Machine-learning estimates for materials that may not exist (not first-principles results).

ML-r2SCAN+rVV10 with HSE06 band edges predicts that the SnO monolayer/Cr(110) interface (remark: this method failed a lab check) has a barrier height Φ_Bn of 1.68 eV. ML-HSE06 hybrid DFT predicts that the (0001) surface of PtSn3S8 (space group P-3m1) (from the bulk band edges) has an E_vac − E_VBM of 6.93 eV. ML-r2SCAN meta-GGA predicts that amorphous SiO2/HfO2 with an oxide layer of Sc (remark: a learned potential made the glass; this method failed a lab check; the HfO2 is largely crystalline) has a threshold voltage shift of -0.118 V. ML-r2SCAN meta-GGA gives Be and Cd on each other's sites in BeCd3Si3O10 (space group I213) (charge: 0) an antisite pair formation energy (nearby sites) of 2.33 eV. ML-HSE06 + SOC predicts that the Zn₀.₈₇₅Cd₀.₁₂₅Se/In₀.₁₂₅Al₀.₈₇₅P heterojunction, strained to Zn₀.₈₇₅Cd₀.₁₂₅Se (001) (remark: this method failed a lab check) has a conduction band offset of In₀.₁₂₅Al₀.₈₇₅P with respect to Zn₀.₈₇₅Cd₀.₁₂₅Se of -0.06 eV. ML-r2SCAN on a learned potential's paths gives Se interstitial migration in Rh₇Bi₄Se₄ (space group C2/m, #12) (path: the easiest) an E_mig of 0.61 eV. ML-r2SCAN meta-GGA gives Al₃CdTa₄O₁₄ (space group R-3m, #166) a shear modulus μ of 115 GPa. ML-r2SCANh predicts that KAg₃GaTa₃O₁₂ (space group P2₁/m, #11) has a heat of formation of -2.07 eV atom⁻¹.